Estimates, from a fitted model

ML-estimated heat of formation [eV/atom]
GaH3: 0.17
Cu(GaO2)2: -1.85
Zr5Ru2: -0.39
MnCo4: -0.07
La6P5: -1.64
Tl3AgSe2: -0.32
TbSmO3: -3.82
AlTa3: -0.16
CeS2O6: -2.24
GdN0.93S0.08O0.015: -1.81
DyHS: -1.71
COF: -1.18
Bi3Ru: 0.01
Ge2Bi2Se5: -0.36
Cu3Sn4: -0.06
InRu: -0.06
Zr0.8Si0.2Br3.1: -1.53
As2F6: -2.19
Al2Te2C2: -0.09
Li4N3V: -0.88
Ca2Ga3: -0.50
RbCr2GaO8 (space group C2/m, No. 12): -1.89
LiH2SBr: -0.83
Hf3K2Te6: -1.12
MgP2: -0.53
Ba2MnN2 (space group I4/mmm): -0.73
Na8Si5O14: -2.76
Al2V: -0.24
Cs3Sb2Br2.07I6.93: -1.05
NaRbMoO4: -2.20
HfCr: -0.06
Tb6MgTe10: -1.54